At the ML-PBEsol level, hexagonal PrZn<sub>2</sub>Al<sub>3</sub> (P6/mmm) (remark: 4f levels left out) shows an estimated band gap of 0.00 eV.
According to ML-r2SCAN, La4Zn2GaAl (R-3m) has an E<sub>form</sub> of -0.41 eV per atom.
At the ML-r2SCAN level, the (110) facet of monoclinic Cs<sub>4</sub>LiMg<sub>2</sub>InTe<sub>6</sub>Se<sub>6</sub> (C2/c) shows an E<sub>surf</sub> of 0.16 J m⁻².
According to ML-r²SCAN on a learned potential's paths, K hopping between interstitial positions in tetragonal K<sub>2</sub>ZnV<sub>2</sub>O<sub>7</sub> (P4<sub>2</sub>/mnm) (ion charge: 2, path: the easiest) has a diffusion barrier of 0.35 eV.